TiRuIr2 (I4/mmm)
functional: ML-r2SCAN
reflectance (550 nm): 62.3 %

V₃Ag₂TeS₆ (Amm2)
functional: ML-r2SCAN
reflectance (550 nm): 40.6 %

BaLa7Co24BC7 (Pm-3m)
functional: ML-r2SCAN
reflectance (550 nm): 51.0 %

GaSr₄Ba₄ (I4/m)
functional: ML-r2SCAN
reflectance (550 nm): 55.6 %

Rh₃Pt₃Se₈S₄ (P2/m)
functional: ML-r2SCAN+rVV10
reflectance (550 nm): 44.4 %

NHfCu4Zn2 (P4/mmm)
functional: ML-r2SCAN
reflectance (550 nm): 47.8 %

ZnPt₂Sr₅ (I4/mcm)
functional: ML-r2SCAN
reflectance (550 nm): 55.2 %

Bi₃Al₂Ti₂Hf₈ (P4/mmm)
functional: ML-r2SCAN
reflectance (550 nm): 50.7 %

Ga₄Rh₃Al₂ (P1̄)
functional: ML-r2SCAN
reflectance (550 nm): 46.3 %

AgIr (C2/m)
functional: ML-r2SCAN
reflectance (550 nm): 62.5 %

Pr24Mg7Bi (P4/mmm)
functional: ML-r2SCAN
reflectance (550 nm): 63.1 %

SnAu4Te (Cmmm)
functional: ML-r2SCAN
reflectance (550 nm): 63.6 %

LaFeSn4Si2 (P63/mmc)
functional: ML-r2SCAN
reflectance (550 nm): 61.7 %

AgZn2Al (Pmm2)
functional: ML-r2SCAN
reflectance (550 nm): 78.4 %

Pd₅Mn₄Ca (P4/mmm)
functional: ML-r2SCAN
reflectance (550 nm): 56.6 %

VPdSb2 (P-3m1)
functional: ML-r2SCAN
reflectance (550 nm): 53.5 %